Estimates, from a fitted model

Columns: ML-estimated Young's modulus [GPa]; ML-estimated thermal conductivity k [W/(m K)]; ML-estimated θ_D [K]; ML-estimated modulus of rigidity [GPa]
Nb0.7Pt2.3: 299 27 294 112
Nb0.39Sc2.61: 80 11 329 31.4
HfN0.98O0.02: 406 56 424 167
Sc1.2Yb0.8Si2O7: 202 5.1 576 71
Ti0.33Zr0.67B2: 535 100 984 242
BaMnAs3: 74 1.6 243 30.8
Ta0.264Ti0.066Fe0.22Al0.45: 247 7.3 438 97
Fe5Zn8: 133 15 346 48.3
K6TeSe6: 21.3 0.58 170 8.3
Pbcn Nb2Sn: 183 9 321 67
CaCr2In10: 69 10 191 25.9
Ti0.1615Nb0.0085Ta0.79V0.04C: 519 27 625 220
NbCr3O7: 259 3.8 607 103
Tm5Mg5Ga12Ru4Si6: 146 12 335 59
K3Ta2CrAsO13: 64 1.4 317 24.8
VGe4: 201 12 416 84